# Estimates from a network trained on simulations for known or invented materials (not calculations)

When Cu2Sc2Se5Zr (space group C2/m, no. 12) is calculated with ML-r²SCAN+rVV10, the Poisson's ratio σ is 0.290.

We ran ML-r²SCAN on AlCo2Hf2 (space group Immm, no. 71) and found that its Poisson's ratio σ is 0.332.

When MoNb8VW6 (space group P4_2/m, no. 84) is calculated with ML-r²SCAN, the Poisson's ratio σ is 0.359.

When LaWF6 (space group R-3) is calculated with ML-r²SCAN+U, the Poisson's ratio σ is 0.201.

When Th2N2S (space group P-3m1) is calculated with ML-r²SCAN, the Poisson's ratio σ is 0.284.

We ran ML-r²SCAN+rVV10 on TaTe3 (space group P2_1/m, no. 11) and found that its Poisson's ratio σ is 0.259.

We ran ML-r²SCAN+U on FeO24P6Si4 (space group P4/mbm, no. 127) and found that its Poisson's ratio σ is 0.224.

We ran ML-r²SCAN on Ag2PtZn2 (space group C2/m, no. 12) and found that its Poisson's ratio σ is 0.378.

When AuLa2Sn (space group P4mm, no. 99) is calculated with ML-r²SCAN, the Poisson's ratio σ is 0.316.

We ran ML-r²SCAN on Ba13Cu3InZn10 (space group Pmm2, no. 25) and found that its Poisson's ratio σ is 0.286.

We ran ML-r²SCAN on CrNi9P2 (space group P4/mmm) and found that its Poisson's ratio σ is 0.320.

We ran ML-r²SCAN on GeMnY (space group P-62m, no. 189) and found that its Poisson's ratio σ is 0.207.

When Sc3Zn2Ca (space group P4/mmm) is calculated with ML-r²SCAN, the Poisson's ratio σ is 0.237.

When Ir6MgSc5 (space group Immm, no. 71) is calculated with ML-r²SCAN, the Poisson's ratio σ is 0.292.

When AuPd4Zn3 (space group P4/mmm, no. 123) is calculated with ML-r²SCAN, the Poisson's ratio σ is 0.360.

When CaPdZn (space group Pnma) is calculated with ML-r²SCAN, the Poisson's ratio σ is 0.340.

When GaIrO4 (space group I4_1md, no. 109) is calculated with ML-r²SCAN, the Poisson's ratio σ is 0.311.

We ran ML-r²SCAN on CaMg2Fe2AgO2 (space group C2/m) and found that its Poisson's ratio σ is 0.265.

When AlMg3Sc2 (space group Fmmm, no. 69) is calculated with ML-r²SCAN, the Poisson's ratio σ is 0.205.

We ran ML-r²SCAN+rVV10 on Br2H10N10SrW4 (space group Cm, no. 8) and found that its Poisson's ratio σ is 0.293.

When Mg6PdSn (space group P4/mmm, no. 123) is calculated with ML-r²SCAN, the Poisson's ratio σ is 0.293.

When HfO6PdSn (space group P4_2nm, no. 102) is calculated with ML-r²SCAN+U, the Poisson's ratio σ is 0.315.

When AuNbPdTi3Zn3 (space group P-6, no. 174) is calculated with ML-r²SCAN, the Poisson's ratio σ is 0.330.

We ran ML-r²SCAN+rVV10 on CaNiSr2 (space group R3m, no. 160) and found that its Poisson's ratio σ is 0.293.

We ran ML-r²SCAN+U on Ba2CrWO6 (space group Fm-3m) and found that its Poisson's ratio σ is 0.267.

We ran ML-r²SCAN on Bi2SnZr6 (space group Amm2, no. 38) and found that its Poisson's ratio σ is 0.318.

When Mg45ScY12 (space group R3m, no. 160) is calculated with ML-r²SCAN, the Poisson's ratio σ is 0.252.

When AsMnY (space group Pnma, no. 62) is calculated with ML-r²SCAN, the Poisson's ratio σ is 0.215.

When Al2InRu2Ti5 (space group Pmna, no. 53) is calculated with ML-r²SCAN, the Poisson's ratio σ is 0.296.

We ran ML-r²SCAN on Al3Sr3V (space group C2/m, no. 12) and found that its Poisson's ratio σ is 0.255.

When Na2GeS3 (space group Imm2) is calculated with ML-r²SCAN, the Poisson's ratio σ is 0.341.

We ran ML-r²SCAN on SrAgZn (space group C2/m) and found that its Poisson's ratio σ is 0.341.